Rough figures, taken from calculations and perturbed at random.

For the vanadium–vacancy pair moving on the Ni sublattice in cubic nickel (Fm-3m, fcc), the Q (diffusion) expected from approximate DFT-r2SCAN is about 2.89 eV.
The Q (diffusion) that approximate DFT-r2SCAN assigns to the W–vacancy pair moving on the Ru sublattice in hexagonal ruthenium (P63/mmc, hcp) is 5.64 eV.
Within the approximate DFT-r2SCAN approximation, the Q (diffusion) for the Zn–vacancy pair moving on the Ir sublattice in cubic iridium (Fm-3m, fcc) takes the value 3.9 eV.
Question: For Ru migration by the vacancy mechanism in W (Im-3m, bcc, on W's site, paired with a vacancy of W), what is the Q (diffusion) in approximate DFT-r2SCAN? Answer: about 4.84 eV.
For a system consisting of the vanadium–vacancy pair moving on the Ru sublattice in hexagonal ruthenium (P63/mmc, hcp), the approximate DFT-r2SCAN Q (diffusion) is 4.98 eV.
Here the Q (diffusion) for W migration by the vacancy mechanism in Mo (Im-3m, bcc, on Mo's site, paired with a vacancy of Mo) is given by approximate DFT-r2SCAN as 5.06 eV.
The short answer is that the approximate DFT-r2SCAN Q (diffusion) for the Re–vacancy pair moving on the Rh sublattice in cubic rhodium (Fm-3m, fcc) is about 4.56 eV.
The approximate DFT-r2SCAN Q (diffusion) for Zn migration by the vacancy mechanism in Mo (Im-3m, bcc, on Mo's site, paired with a vacancy of Mo) is about 4.83 eV.
System: the Ge–vacancy pair moving on the W sublattice in cubic tungsten (Im-3m, bcc); functional: approximate DFT-r2SCAN; Q (diffusion): 5.29 eV.
Here the Q (diffusion) for the vanadium–vacancy pair moving on the W sublattice in cubic tungsten (Im-3m, bcc) is given by approximate DFT-r2SCAN as 5.75 eV.
The approximate DFT-r2SCAN prediction for the Q (diffusion) of W migration by the vacancy mechanism in Ti (P63/mmc, hcp, on Ti's site, paired with a vacancy of Ti) is 3.1 eV.
Note on vanadium migration by the vacancy mechanism in Ni (Fm-3m, fcc, on Ni's site, paired with a vacancy of Ni): Q (diffusion) with approximate DFT-r2SCAN is about 2.76 eV.
Q: What is the approximate DFT-r2SCAN Q (diffusion) for the In–vacancy pair moving on the Co sublattice in hexagonal cobalt (P63/mmc, hcp)? A: about 2.29 eV.
The Q (diffusion) obtained with approximate DFT-r2SCAN for the Sn–vacancy pair moving on the Ta sublattice in cubic tantalum (Im-3m, bcc) is 3.9 eV.
